Approximate values from a learned model for known or invented materials:

Calculations on vanadium diffusion via vacancies in V5C (vanadium carbide) [#65] (path: the easiest) with ML-r2SCAN on a learned potential's paths yield an activation barrier for hopping of 1.0 eV.
With ML-DFT (r2SCAN), we obtain for a Sc3RuC4/ZnO (0001) Schottky junction an interface energy per unit area of -4.6 J/m².
Calculations on a BaSi/In2AsP (001) Schottky junction with ML-DFT (r2SCAN) yield an interface energy per unit area of -0.8 J/m².
With ML-r2SCAN+rVV10, we obtain for amorphous 42.3Al2O3·20.3Bi2O3·37.4ZrO2 (remark: a learned potential made the glass) a formation energy per atom (E_form) of -2.9 eV/atom.
Calculations on a (11-24) slab of MnCoGe (manganese cobalt germanide) [#194] with ML-DFT (r2SCAN) yield a work function Φ of 4.4 eV.
With ML-r2SCAN+rVV10, we obtain for C10H22Se2Na [#2] a m_e* of 1.7 m0.
Calculations on MnAsO4 [#14] with ML-HSE06, on the structure from r2SCAN+U yield an optical dielectric constant of 3.8.
Calculations on a (001) slab of Ni2Pd6Te (nickel palladium telluride) [#12] with ML-DFT (r2SCAN) yield an E_surf of 1.1 J/m².
Calculations on a (001) slab of TaC6 (tantalum carbide) [#53] with ML-RPBE yield a RPBE adsorption energy of O of 0.3 eV.
With ML-hybrid DFT (HSE06), we obtain for W2Mo2Ta2Br4O15 [#198] an estimated E_g of 3.5 eV.
With ML-DFT (r2SCAN), we obtain for Nb7Ga8PO32 [#8] an optical dielectric constant of 4.1.
Calculations on Ca4Sc7AlO16 [Pm] with ML-DFT (r2SCAN) yield a modulus of rigidity of 84 GPa.
Calculations on a (1-10) slab of C36H22F10 [#2] with ML-DFT (r2SCAN) yield an ionisation energy of 5.7 eV.
With ML-DFT (r2SCAN), we obtain for K3EuV2O8 [P21/m] a heat of formation of -2.7 eV/atom.
Calculations on a (210) slab of (H3Se)Al(H5Se2)F5·2H2O [#7] (from the bulk band edges) with ML-hybrid DFT (HSE06) yield an ionisation energy of 6.7 eV.
With ML-DFT (r2SCAN), we obtain for PI2O9 [#148] an estimated E_g of 0.0 eV.